NbO(PO4) (P21/c), at 300 K by ML-r2SCAN => median MFP of heat-carrying phonons 15 nm
Sr3Ca3Fe2Sb2O14 (Imm2), at 300 K by ML-r²SCAN+U => median MFP of heat-carrying phonons 6 nm
PbMnFe4O8 (F-43m), at 300 K by ML-r²SCAN+U => median MFP of heat-carrying phonons 43 nm
aluminium metaborate (C2/c), at 300 K by ML-r2SCAN => median MFP of heat-carrying phonons 32 nm